Output of a DFT surrogate for real and hypothetical materials (not calculations)

With ML-DFT (r2SCAN), we obtain for Na$_2$GaF$_5$ (Cmcm) a G of 20.4 GPa.
Calculations on Ba$_2$La$_2$SrTi$_3$O$_{12}$ (P1) with ML-hybrid DFT (HSE06) yield an estimated band gap of 3.69 eV.
Calculations on the (110) face of ZnMnTe$_2$ (Pc) (from the bulk band edges) with ML-r2SCAN+rVV10 yield a valence band maximum below the vacuum level of 5.58 eV.
With ML-r2SCAN+rVV10 with HSE06 band edges, we obtain for cubic SrTiO$_3$(100) covered by β-Ta$_2$N(11$\bar{2}$$\bar{1}$) (remark: this method failed a lab check) an n-type Schottky barrier of 0.23 eV.
With ML-RPBE, we obtain for the (210) face of CaLaPdAg (F$\bar{4}$3m) a Cl adsorption energy (RPBE) of -2.59 eV.
Calculations on the SrSnO$_3$–BiYO$_3$ heterointerface grown on PbHf$_{0.25}$Sn$_{0.75}$O$_3$(001) with an ML model of a dielectric-dependent hybrid+SOC (remark: this method failed a lab check) yield a valence band discontinuity ΔE$_v$ (positive if higher in SrSnO$_3$) of -1.64 eV.
With ML-DFT (r2SCAN), we obtain for a neutral Mn vacancy in Mn7Fe (Im-3m) (Mn-rich) a ΔE$_f$ of 1.37 eV.
With ML-DFT (r2SCAN), we obtain for Ti$_2$PtGa$_3$ (P6$_3$/mmc) a ΔH$_f$ of -0.64 eV per atom.
Calculations on C16H13BrTe2 (P21) with ML-r2SCAN+rVV10 yield a hole mass of 4.8 m₀.
With ML-r2SCAN+rVV10, we obtain for CsRb2Tb3Se6 (Cc) an incompressibility of 39.0 GPa.
With ML-RPBE, we obtain for the (210) face of Ni$_2$Al (Pnma) a CH$_3$ adsorption energy (RPBE) of 0.72 eV.
With ML-r2SCAN+U, we obtain for SrMn(SO$_4$)$_2$ (R$\bar{3}$) (remark: without LO-TO splitting) an ω$_{max}$(Γ) of 1169 cm-1.